Surrogate-model predictions

Task: estimate the ML-estimated r2SCAN+rVV10 result for Fm-3m LuN(100) on Pnma PbBr2(100).
Answer: work per unit area to separate the interface into two free surfaces 0.5 J m⁻²

Q: What does ML-estimated r2SCAN+rVV10 give for cubic NdCd(100) deposited on cubic TiW(110) [bcc (110)]?
A: The work per unit area to separate the interface into two free surfaces is 2.83 J m⁻².

Q: What does ML-estimated r2SCAN+rVV10 give for cubic Ta₃Al₂C(110) deposited on cubic InP(110) (remark: this method failed a lab check: work of separation)?
A: The work per unit area to separate the interface into two free surfaces is 2.33 J m⁻².

Q: What does ML-estimated r2SCAN+rVV10 give for hexagonal Lu(0001) deposited on cubic Li(100)?
A: The work per unit area to separate the interface into two free surfaces is 1.46 J m⁻².

Task: estimate the ML-estimated r2SCAN+rVV10 result for the rock salt-type KBr(110)/Re(0001) interface (remark: this method failed a lab check: a work of adhesion's change between two substrates).
Answer: reversible work per unit area to separate the interface into two free surfaces 0.48 J m⁻²

Q: What does ML-estimated r2SCAN+rVV10 give for hexagonal YB₂(112̄0) deposited on monoclinic CoGe(001)?
A: The work per unit area to separate the interface into two free surfaces is 4.28 J m⁻².

Q: What does ML-estimated r2SCAN+rVV10 give for orthorhombic IrSi(011) deposited on trigonal Ge₂As₂Te₅(0001) (remark: this method failed a lab check: work of separation)?
A: The work per unit area to separate the interface into two free surfaces is 0.87 J m⁻².

Task: estimate the ML-estimated r2SCAN+rVV10 result for Pm-3n Mo3Ge(110) on P4mm BaTiO3(110) (remark: this method failed a lab check: work of separation).
Answer: work per unit area to separate the interface into two free surfaces 2.14 J m⁻²

Q: What does ML-estimated r2SCAN+rVV10 give for hexagonal VB₂(101̄2) deposited on tetragonal RbAlF₄(100) (remark: this method failed a lab check: work of separation)?
A: The work per unit area to separate the interface into two free surfaces is 1.05 J m⁻².

Q: What does ML-estimated r2SCAN+rVV10 give for monoclinic TiS₃(101̄) deposited on rhombohedral SrCN₂(011̄2)?
A: The work per unit area to separate the interface into two free surfaces is 0.52 J m⁻².

Q: What does ML-estimated r2SCAN+rVV10 give for the monoclinic tungsten trioxide-type WO₃(001)/Pb(001) interface (remark: this method failed a lab check: a work of adhesion's change between two substrates)?
A: The reversible work per unit area to separate the interface into two free surfaces is 0.58 J m⁻².

Q: What does ML-estimated r2SCAN+rVV10 give for Ia-3 In2O3(110) on Pnma ScAlO3(100)?
A: The work per unit area to separate the interface into two free surfaces is 1.91 J m⁻².

Task: estimate the ML-estimated r2SCAN+rVV10 result for the calcium hexaboride-type LaB₆(111)/AgMg(110) interface (remark: this method has passed no lab check, and failed one on pairs that react).
Answer: reversible work per unit area to separate the interface into two free surfaces 1.54 J m⁻²

Q: What does ML-estimated r2SCAN+rVV10 give for cubic ThTe(110) deposited on trigonal CaI₂(0001) (remark: this method failed a lab check: work of separation)?
A: The work per unit area to separate the interface into two free surfaces is 0.36 J m⁻².

Task: estimate the ML-estimated r2SCAN+rVV10 result for the tugarinovite-type MoO₂(100)/Y(0001) interface (remark: this method has passed no lab check, and failed one on pairs that react).
Answer: reversible work per unit area to separate the interface into two free surfaces 3.29 J m⁻²

Q: What does ML-estimated r2SCAN+rVV10 give for cubic MgSc₂S₄(110) deposited on cubic KCl(110)?
A: The work per unit area to separate the interface into two free surfaces is 0.58 J m⁻².